Machine-learning estimates, not calculations

{"formula": "P63/mcm Hf5Al3N(10-11) on I4/mcm CuAl2(211)", "xc": "ML-r2SCAN+rVV10", "work per unit area to separate the interface into two free surfaces [J/m^2]": 3.14}
{"formula": "hexagonal Ru(10-11) on top of hexagonal HfB2(10-11)", "xc": "ML-r2SCAN+rVV10", "work per unit area to separate the interface into two free surfaces [J/m^2]": 5.04}
{"formula": "orthorhombic Ba2ZnSb2(010) on top of orthorhombic BaBr2(100)", "xc": "ML-r2SCAN+rVV10", "work per unit area to separate the interface into two free surfaces [J/m^2]": 0.44}
{"formula": "B2 NdZn(111) on top of rhombohedral ZnTiO3(0001)", "xc": "ML-r2SCAN+rVV10", "remark": "this method failed a lab check: work of separation", "work per unit area to separate the interface into two free surfaces [J/m^2]": 2.74}
{"formula": "tetragonal CuAl2(110) on top of cubic Pd3Sn(111)", "xc": "ML-r2SCAN+rVV10", "work per unit area to separate the interface into two free surfaces [J/m^2]": 3.11}
{"formula": "CaCu5-type ThIr5(0001) on top of trigonal SrSb2O6(11-20)", "xc": "ML-r2SCAN+rVV10", "remark": "this method failed a lab check: work of separation", "work per unit area to separate the interface into two free surfaces [J/m^2]": 3.08}
{"formula": "hexagonal HfB2(10-11) on top of bct In(101)", "xc": "ML-r2SCAN+rVV10", "work per unit area to separate the interface into two free surfaces [J/m^2]": 1.95}
{"formula": "hexagonal Hf2S(10-12) on top of Fe2P-type Pd2Si(10-10)", "xc": "ML-r2SCAN+rVV10", "work per unit area to separate the interface into two free surfaces [J/m^2]": 3.97}
{"formula": "Ni(111) deposited on W2C(111) (ζ-Fe2N structure)", "xc": "ML-r2SCAN+rVV10", "remark": "this method has passed no lab check, and failed one on pairs that react", "reversible work per unit area to separate the interface into two free surfaces [J/m^2]": 3.82}
{"formula": "rhombohedral SrSn2As2(0001) on top of cubic LaRu2(111)", "xc": "ML-r2SCAN+rVV10", "work per unit area to separate the interface into two free surfaces [J/m^2]": 1.48}
{"formula": "P42/mnm TaO2(110) on R-3m SrSn2As2(0001)", "xc": "ML-r2SCAN+rVV10", "work per unit area to separate the interface into two free surfaces [J/m^2]": 0.6}
{"formula": "Sn(100) deposited on Si2N2O(010) (sinoite structure)", "xc": "ML-r2SCAN+rVV10", "remark": "this method failed its lab check", "reversible work per unit area to separate the interface into two free surfaces [J/m^2]": 1.12}
{"formula": "hexagonal Cd(10-10) on top of hexagonal Re(10-10)", "xc": "ML-r2SCAN+rVV10", "work per unit area to separate the interface into two free surfaces [J/m^2]": 2.78}
{"formula": "orthorhombic Cs2P3(001) on top of wolframite-type ZnWO4(010)", "xc": "ML-r2SCAN+rVV10", "work per unit area to separate the interface into two free surfaces [J/m^2]": 0.32}
{"formula": "bct In(101) on top of monoclinic BiO2(100)", "xc": "ML-r2SCAN+rVV10", "remark": "this method failed a lab check: work of separation", "work per unit area to separate the interface into two free surfaces [J/m^2]": 1.92}
{"formula": "hexagonal Hf5Ge3(10-10) on top of hexagonal Hf(10-11)", "xc": "ML-r2SCAN+rVV10", "work per unit area to separate the interface into two free surfaces [J/m^2]": 3.7}
{"formula": "CsCl-type ErMg(111) on top of B2 NdHg(111)", "xc": "ML-r2SCAN+rVV10", "work per unit area to separate the interface into two free surfaces [J/m^2]": 2.5}
{"formula": "Imm2 Cu2GeTe3(101) on I4/mcm Ni2B(110)", "xc": "ML-r2SCAN+rVV10", "work per unit area to separate the interface into two free surfaces [J/m^2]": 2.91}
{"formula": "hexagonal WN(10-10) on top of monoclinic MgGeO3(110)", "xc": "ML-r2SCAN+rVV10", "remark": "this method failed a lab check: work of separation", "work per unit area to separate the interface into two free surfaces [J/m^2]": 0.79}
{"formula": "monoclinic ZrTe3(10-1) on top of chalcopyrite CaGeN2(110)", "xc": "ML-r2SCAN+rVV10", "remark": "this method failed a lab check: work of separation", "work per unit area to separate the interface into two free surfaces [J/m^2]": 0.94}
{"formula": "Pnma BaCu2S2(100) on Fm-3m CaS(100)", "xc": "ML-r2SCAN+rVV10", "work per unit area to separate the interface into two free surfaces [J/m^2]": 1.07}
{"formula": "6H SiC(0001)A on top of hexagonal MoTe2(0001)", "xc": "ML-r2SCAN+rVV10", "work per unit area to separate the interface into two free surfaces [J/m^2]": 0.57}
{"formula": "P63/mmc TlInS2(10-10) on R-3m Bi2Te2Se(0001)", "xc": "ML-r2SCAN+rVV10", "work per unit area to separate the interface into two free surfaces [J/m^2]": 0.22}
{"formula": "Pm-3m SrTiO3(100) on I-4 ZnIn2Se4(001)", "xc": "ML-r2SCAN+rVV10", "work per unit area to separate the interface into two free surfaces [J/m^2]": 0.99}